Machine-learned estimates follow: all values approximate what the named method would give, and none is a calculation or measurement. Some random noise has been added.

The ML-predicted r2SCAN result for the interfacial segregation energy of the Hf5Si3/SiGe(110) interface with Se at a site normally held by Si (remark: an idealized interface) is about -2.61 eV.
Note on one Na atom in an interstitial position at the interface of Hf3Si2 on Ge(111) (remark: an idealized interface): segregation energy (energy change on moving the dopant from inside the semiconductor to its most stable interface site) with ML-predicted r2SCAN is about -1.5 eV.
Evaluating the interfacial segregation energy for the Ti interstitial located at the Si(001)/V2C boundary (remark: an idealized interface) with ML-predicted r2SCAN gives about -2.3 eV.
Note on the LaGe (relaxed from COD 7222537)/Si(001) heterointerface hosting an interstitial F atom (remark: an idealized interface): energy of segregation (dopant at the optimal interface site minus dopant in the semiconductor) with ML-predicted r2SCAN is about -3.7 eV.
ML-predicted r2SCAN puts the best-site segregation energy for a substitutional As atom at an interface site in the ScGe (CrB type)/SiGe(001) stack (remark: an idealized interface) at -0.05 eV.
The ML-predicted r2SCAN functional places the interface segregation energy (referenced to the dopant inside the semiconductor, negative if the best interface site attracts it) for an interstitial Pt atom at the plane of contact between TaB2 (AlB2 type) and SiGe(110) (remark: an idealized interface) at -2.2 eV.
Property: interface segregation energy (lowest-energy interface site minus semiconductor bulk site); system: substitutional C on the Si site at the Si(001) face beneath a layer of TaS2 (remark: an idealized interface); ML-predicted r2SCAN value: -0.2 eV.
ML-predicted r2SCAN segregation energy (final minus initial energy as the dopant leaves the semiconductor interior for the best interface site) for interstitial Zn at the Si(001) face beneath a layer of La5Si3 (remark: an idealized interface): about -1.8 eV.
Estimated interface segregation energy (lowest-energy interface site minus semiconductor bulk site) for one In atom in place of a host Si atom placed at the Pb (fcc)-on-Si(001) interface (remark: an idealized interface) (ML-predicted r2SCAN): -1.5 eV.
Using ML-predicted r2SCAN, we find that the segregation energy per dopant atom for the NiGa/Ge(001) interface with S substituting for Ge (remark: an idealized interface) is about -1.8 eV.
The ML-predicted r2SCAN number for the interfacial segregation energy of the Ag_i defect at the YGe (CrB type)/Si(111) interface (remark: an idealized interface) is -1.1 eV.
The ML-predicted r2SCAN result for the best-site segregation energy (interface minus semiconductor interior) of the Ge-on-Si substitution at the Si(110) face beneath a layer of Ag (remark: an idealized interface) is 0.16 eV.
